Surrogate-model predictions

crystal; space group; case; functional; remark; result
Cu; Fm-3m; Fe migration by the vacancy mechanism, fcc, on Cu's site, paired with a vacancy of Cu; ML-predicted DFT (r2SCAN); -; migration barrier 0.81 eV
hafnium zirconate (HfZrO4); Pc; complex formed by hafnium-site indium and antisite zirconium on the hafnium sublattice (In_Hf–Zr_Hf), an ordered alloy; ML-predicted hybrid DFT (HSE06); shallow levels aren't counted; transition level above valence band (0/-1) 0.65 eV
ZrO2; P21/c; Se migration by the vacancy mechanism, monoclinic, on O's site, paired with a vacancy of O, charge 0; ML-DFT (r2SCAN); -; migration barrier 2.75 eV
SiC; F-43m; Ta migration by the vacancy mechanism, 3C, on Si's site, paired with a vacancy of Si, charge -2; estimated DFT (r2SCAN); -; migration barrier 3.69 eV
gallium(III) antimonide (GaSb); F-43m; V_Ga-mediated Sc_Ga diffusion, zinc-blende, q = +1; ML-estimated hybrid DFT (HSE06); -; migration barrier 1.77 eV
elemental silicon-I; -; complex formed by carbon at an interstitial site and iron at an interstitial site (C_i–Fe_i); ML-hybrid DFT (HSE06); shallow levels aren't counted; transition level above valence band (0/-1) 1.04 eV
sapphire (aluminum(III) oxide); -; complex formed by aluminum-site tantalum and oxygen-site tellurium (Ta_Al–Te_O); surrogate hybrid DFT (HSE06); shallow levels aren't counted; transition level above valence band (+1/0) 5.69 eV
anatase titanium(IV) oxide; -; complex formed by titanium-site lanthanum and manganese at an interstitial site (La_Ti–Mn_i); ML-estimated hybrid DFT (HSE06); shallow levels aren't counted; transition level above valence band (0/-1) 3.34 eV
zinc-blende boron nitride; -; complex formed by nitrogen-site carbon and nickel at an interstitial site (C_N–Ni_i); ML-hybrid DFT (HSE06); -; binding energy (positive if they attract) (C_N(0) + Ni_i(+1) → C_N–Ni_i(+1)) 2.53 eV
m-hafnium(IV) oxide; -; complex formed by lithium at an interstitial site and lithium at an interstitial site (Li_i–Li_i); surrogate hybrid DFT (HSE06); -; binding energy (positive if they attract) (Li_i(+1) + Li_i(+1) → Li_i–Li_i(+2)) -0.1 eV
CuAu-type InGaAs2; -; complex formed by gallium-site calcium and gallium-site iron (Ca_Ga–Fe_Ga), an ordered alloy; surrogate hybrid DFT (HSE06); shallow levels aren't counted; transition level above valence band (0/-1) 0.13 eV
zinc monoselenide (ZnSe); F-43m; V_Se-mediated As_Se diffusion, zinc-blende, q = +3; surrogate DFT (r2SCAN); -; migration barrier 1.46 eV